Estimates for ideal, clean interfaces

surrogate r²SCAN+rVV10 predicts that Er(0001) on a HfS2(0001) substrate (remark: this method failed a lab check: work of separation) has a work of separation (WoS) of 2.62 J m⁻².

surrogate r²SCAN+rVV10 predicts that Na(111) on a DyH2(110) substrate has a work of separation (WoS) of 0.71 J m⁻².

surrogate r²SCAN+rVV10 gives ZrCl2(0001) on a MgF2(110) substrate a work of separation (WoS) of 0.23 J m⁻².

surrogate r²SCAN+rVV10 gives HoRh(100) on a NiB(111) substrate a work of separation (WoS) of 3.94 J m⁻².

surrogate r²SCAN+rVV10 predicts that Ta6S(001) on an Ag(111) substrate has a work of separation (WoS) of 2.9 J m⁻².

surrogate r²SCAN+rVV10 predicts that PdCu3(100) on a Ru5Si3(010) substrate has a work of separation (WoS) of 3.72 J m⁻².

surrogate r²SCAN+rVV10 predicts that Y4C5(010) on a LaCu2(10-11) substrate has a work of separation (WoS) of 2.23 J m⁻².

surrogate r²SCAN+rVV10 gives Pnma NaMgF3(001) on Pnma CaSnO3(001) a work of separation (WoS) of 2.19 J m⁻².

surrogate r²SCAN+rVV10 predicts that hexagonal CuAlO2(10-10) on a BaMgF4(010) substrate has a work of separation (WoS) of 0.41 J m⁻².

surrogate r²SCAN+rVV10 predicts that CoSi(100) on a SrTiO3(100) substrate (remark: this method failed a lab check: work of separation) has a work of separation (WoS) of 1.5 J m⁻².

surrogate r²SCAN+rVV10 predicts that the Ni(111)/PbO(001) interface (remark: this method failed a lab check: a work of adhesion's change between two substrates) has an interfacial cleavage energy of 1.13 J m⁻².

surrogate r²SCAN+rVV10 gives Al(110) on a MgSiAs2(110) substrate (remark: this method failed a lab check: work of separation) a work of separation (WoS) of 1.03 J m⁻².